Machine-learning estimates, not calculations

estimated r²SCAN+rVV10 gives the Pnma Ni2Ge(001)/R-3m Sb2Te2Se(0001) interface (remark: this method failed a lab check: work of separation) a work of separation of 1.33 J/m².